Estimates for ideal, clean interfaces

| Crystal | Theory | Remark | Work of separation [J/m²] |
|---|---|---|---|
| cubic InSb (111)A/hexagonal PrBr₃ (10-10) stack | surrogate r2SCAN+rVV10 | - | 0.3 |
| P63/mcm Ta5N6(0001) on Cmce Ga(001) | surrogate r2SCAN+rVV10 | - | 2.5 |
| Na (110)/scheelite-structured PbWO₄ (101) stack | surrogate r2SCAN+rVV10 | this method failed a lab check: a work of adhesion's change between two substrates | 0.8 |
| Fm-3m Co2FeAl(110) on P-6m2 WC(10-10) | surrogate r2SCAN+rVV10 | - | 4.7 |
| hexagonal PtSn (10-10)/orthorhombic Sr₂Sn (100) stack | surrogate r2SCAN+rVV10 | this method failed a lab check: work of separation | 1.6 |
| rhombohedral BaSnF₆ (01-12)/cubic BaTe (100) stack | surrogate r2SCAN+rVV10 | - | 0.4 |
| P63/mmc K3Sb(0001) on R-3m RbDyO2(0001) | surrogate r2SCAN+rVV10 | - | 0.6 |
| cubic ZrW₂ (100)/hexagonal Zn (0001) stack | surrogate r2SCAN+rVV10 | - | 3.4 |